Properties predicted by machine learning (not simulated directly)

ordered Cs$_{2}$AgSb$_{0.5}$P$_{0.5}$ (space group Amm2) / an ML model of an optimally tuned hybrid with spin-orbit coupling / estimated band gap: 1.93 eV
BaNi$_{3}$As$_{3}$ (space group P6$_{3}$/m) / ML-HSE06 / estimated band gap: 0.00 eV
SrZnO$_{2}$ (space group I4$_{1}$/amd) / ML-HSE06 / estimated band gap: 3.06 eV
CsSc3Te4 (space group R-3m) / ML-HSE06 / estimated band gap: 0.00 eV
Ba$_{2}$Hf$_{2}$Ge$_{3}$O$_{12}$ (space group I4$_{1}$/acd) / ML-HSE06 / estimated band gap: 5.20 eV
FePtSn6 (space group C2/m) / ML-HSE06 / estimated band gap: 0.00 eV
MgMnO(PO$_{4}$) (space group Cc) / ML-HSE06 / estimated band gap: 2.90 eV
C5H6AgNO3 (space group P21) / ML-HSE06 / estimated band gap: 4.59 eV